Machine-learning estimates, not calculations

PtAl(100) [P2$_{1}$3]/Ag$_{2}$BaSnS$_{4}$(001) [I222]; ML-estimated r2SCAN+rVV10 (remark: this method failed a lab check: work of separation); work of separation (WoS): 1.2 J m⁻²
C(0001) [P6$_{3}$/mmc]/Ti$_{3}$Al(0001) [P6$_{3}$/mmc]; ML-estimated r2SCAN+rVV10; work of separation (WoS): 1.41 J m⁻²
Im-3m Nb(100) on P213 RuSi(100); ML-estimated r2SCAN+rVV10 (remark: this method failed a lab check: work of separation); work of separation (WoS): 4.78 J m⁻²
TaAs$_{2}$(20$\bar{1}$) [C2/m]/TaGe$_{2}$(10$\bar{1}$0) [P6$_{2}$22]; ML-estimated r2SCAN+rVV10; work of separation (WoS): 2.3 J m⁻²